Crystal  Space group  Theory  Estimated direct gap Eg,dir with spin-orbit coupling included [eV]
Cs4Li4MoSe2S5  P21/c, monoclinic  ML-HSE06 hybrid DFT  1.72
C3H10Br3NO3Y  C2, monoclinic  ML-r2SCAN+rVV10  4.62